Surrogate-model predictions

When trigonal Ag<sub>2</sub>F(10-10) on monoclinic BiSe<sub>2</sub>(100) is calculated with ML-estimated r2SCAN+rVV10 (remark: this method failed a lab check: work of separation), the work of separation is 1 J/m².